Estimated by a model fitted to DFT

surrogate r2SCAN+rVV10 run on Pa-3 PdSb2(111) on Pm-3m TiIr3(111) finished: work of separation = 3 J/m²